# Machine-learning estimates for real and hypothetical materials (not first-principles results)

orthorhombic SrB4Se7(1 1 0) (space group Pmn21, No. 31), from the bulk band edges
functional: ML-DFT-HSE06
ionization potential: 5.78 eV

Si(001) contacted by Pt3Zn, with interfacial Au
functional: ML-r2SCAN with HSE06 band edges
remark: this method failed a lab check
electron barrier: 0.69 eV

H-terminated diamond(001) contacted by TiSi2
functional: ML-DFT-r2SCAN
interface energy: 1.85 J/m²

tetragonal Mo2WO6 (space group I4/mmm, No. 139)
functional: ML-DFT-r2SCAN
electronic permittivity by r2SCAN: 8.6

Os(0001) in contact with IrSi(011)
functional: ML-r2SCAN+rVV10
remark: this method failed a lab check
work of separation: 4.10 J/m²

orthorhombic FrScZnS3 (space group Cmcm, No. 63)
functional: ML-r2SCAN+rVV10
energy of formation: -1.68 eV per atom

HfS3(001) (P21/m)/LaOBr(001) (P4/nmm) junction
functional: ML-r2SCAN+rVV10 with HSE06 band edges
valence offset (film less substrate): 1.06 eV

triclinic CoRe2O8·4H2O (space group P-1, No. 2)
functional: ML-DFT-r2SCAN
energy of formation: -1.33 eV per atom

LiScPIr (space group P1)
functional: ML-DFT-r2SCAN
estimated band gap: 0.07 eV

amorphous Zr70Ba20Ti10 oxide
functional: ML-DFT-r2SCAN
remark: a learned potential made the glass
static dielectric constant: 20.4

hexagonal Y3Pt3Zn2 (space group P63/mcm, No. 193)
functional: ML-DFT-r2SCAN
estimated band gap: 0.00 eV

GeC (space group P4/ncc)
functional: ML-r2SCANh
static permittivity: 10.6

amorphous InTeSe (atomic ratio In:Te:Se = 12:25:63)
functional: ML-DFT-r2SCAN
remark: a learned potential made the glass
static dielectric constant: 21.5

Sr solute in Ag at 450 K
functional: ML-DFT-r2SCAN
free energy of segregation to grain boundaries: -0.97 eV

InAlAs2(001) contacted by ScIn3
functional: ML-DFT-r2SCAN
interface energy: 0.23 J/m²

Ba6IrOs2O12 (space group C2/m)
functional: ML-r2SCAN+U
shear modulus: 51 GPa